Estimated by a model fitted to DFT

C (Fd-3m), molybdenum migration by the interstitial mechanism, diamond-cubic, charge +1
functional: surrogate r2SCAN
migration barrier: 2.8 eV

beta-Ga2O3 (C2/m), complex of C on the O site and a vacancy on the Ga site
functional: ML-estimated HSE06
pair binding energy (C_O(+4) + v_Ga(-1) → C_O–v_Ga(+3)): 6.89 eV

theta-Al2O3, Cr atom at an interstitial site next to interstitial Fe
functional: ML-predicted HSE06
remark: shallow levels aren't counted
transition level below conduction band (0/-1): 0.18 eV

Pt, Pt-site Br with an adjacent Pt vacancy, fcc
functional: ML-r2SCAN
migration energy: 0.97 eV

wurtzite ZnO (P63mc), complex of cadmium at a zinc site and tin substituting for zinc
functional: ML-estimated HSE06
binding energy of the neutral pair: 0.12 eV

β-Si3N4, As on the Si sublattice in the first coordination shell of one Si atom in place of a host N atom
functional: estimated HSE06
binding energy (positive if they attract) (As_Si(-1) + Si_N(-1) → As_Si–Si_N(-2)): 2.62 eV

germanium, As on Ge's site next to W on Ge's site
functional: estimated HSE06
defect-pair binding energy for As_Ge(+1) + W_Ge(0) → As_Ge–W_Ge(+1): 0.46 eV

zinc-blende GaAs (F-43m), complex of iron in place of one gallium atom and silicon at an arsenic site
functional: estimated HSE06
complex binding energy for total charge -2: -0.49 eV

tetragonal ZrO2, interstitial Mo atom in the +4 charge state
functional: estimated HSE06
kinetic barrier to long-range diffusion: 2.41 eV

Y2O3, W(i), q = 0, bixbyite
functional: estimated HSE06
kinetic barrier to long-range diffusion: 1.86 eV

rhombohedral perovskite LaAlO3, B_Al-Mn_i complex
functional: ML-predicted HSE06
binding energy (positive if they attract) (B_Al(0) + Mn_i(0) → B_Al–Mn_i(0)): 0.85 eV

w-AlN, complex of Hf in place of one Al atom and interstitial Li
functional: ML-HSE06
binding energy associated with Hf_Al(-1) + Li_i(+1) → Hf_Al–Li_i(0): 1.34 eV

HfZrO4 (Pc), interstitial K immediately neighbouring substitutional Zn on the Zr site, an ordered alloy
functional: estimated HSE06
E_B (neutral): 5.24 eV

monoclinic HfO2, Li occupying one Hf site as a nearest neighbour of interstitial Li
functional: surrogate HSE06
binding energy associated with Li_Hf(0) + Li_i(+1) → Li_Hf–Li_i(+1): 0.87 eV

bulk 2H-WS2, nearest-neighbour pair of the Cl_i defect and Ag occupying one W site
functional: surrogate HSE06
remark: shallow levels aren't counted
-1/-2 level relative to the VBM: 0.91 eV

In0.5Ga0.5As, with In and Ga in alternate (001) planes (the real alloy is mostly random), Cl_As-Co_i complex
functional: ML-predicted HSE06
remark: shallow levels aren't counted
+3/+1 level relative to the VBM: 0.15 eV

ZnSe, Hf on interstitial sites [+4], zinc-blende
functional: estimated HSE06
migration barrier: 1.81 eV

crystalline InGaZnO4, with Ga and Zn ordered in rows, Ca atom occupying a Zn site next to Mn in place of one Ga atom
functional: estimated HSE06
remark: shallow levels aren't counted
+2/+1 ionization level above the VBM: 0.39 eV

α-quartz SiO2, As on O's site next to As on Si's site
functional: ML-HSE06
energy lowering upon pairing, As_O(+1) + As_Si(+1) → As_O–As_Si(+2): 0.57 eV

alpha-quartz GeO2 (P3121), single Zr atom replacing Ge with As substituting for O as its nearest neighbour
functional: estimated HSE06
remark: shallow levels aren't counted
CBM-referenced depth of ε(+5/+4): 5.07 eV

In2O3 (Ia-3), H interstitial in the +1 charge state, bixbyite
functional: ML-r2SCAN
kinetic barrier to long-range diffusion: 0.87 eV

wurtzite GaN, complex of a Hf atom occupying a Ga site and an extra, interstitial N atom
functional: ML-estimated HSE06
remark: shallow levels aren't counted
transition level above valence band (+2/+1): 0.93 eV

2H-MoS2 (P63/mmc), one Fe atom in place of a host Mo atom next to the F_S substitutional defect
functional: surrogate HSE06
binding energy (positive if they attract) (F_S(+1) + Fe_Mo(0) → F_S–Fe_Mo(+1)): 0.06 eV

hexagonal La2O3, O interstitial adjacent to substitutional Ga on the La site
functional: ML-predicted HSE06
remark: shallow levels aren't counted
E(-2/-4) − E_VBM: 4.58 eV